A fitted model's guesses:

fcc Cu (111)/layered LiNbO2 (0001) stack by ML-r2SCAN+rVV10 => shortest distance across 2.66 Å
In49Ga7Ge24 [P-3m1] by ML-r2SCAN => width of hyperbolic range 0.000 eV
Ba5Y8LuNi5O23 [I4/m] by ML-r2SCAN+U shifted to the HSE06 gap => birefringence at 589 nm 0.154
Y2IrPd3Al2 [P3m1] by ML-r2SCAN => highest plasma frequency 4.78 eV
RbSc2Cl7 [P21/m] by ML-r2SCAN+SOC => valence spin splitting coefficient α 0.0000 eV Å
ordered K0.8Li0.2Br [I4] by ML-r2SCAN+rVV10 => hole density of states mass 7.3 m_e
CaFe2O4-type BaDy2S4, indium at an interstitial site by ML-r2SCAN, against HSE06's band edges (remark: 4f levels left out) => defect's deepest level, from the nearer band edge 0.73 eV
GeBiAs3S4O5 [P-1] by ML-r2SCAN shifted to the HSE06 gap => birefringence at long wavelengths 0.168